# Estimates from a network trained on simulations for known or invented materials

## glassy Ge44Si9Te20Se27
an ML model of a learned potential results
specific mass: 4.65 g/cm3

## amorphous Si71Ta23Ti6 oxide
an ML model of a learned potential results
specific mass: 3.34 g/cm3

## amorphous Ti65Sb35 oxide
an ML model of a learned potential results
specific mass: 4.40 g/cm3

## amorphous La35Si34Al26Ta5 oxide
an ML model of a learned potential results
specific mass: 4.36 g/cm3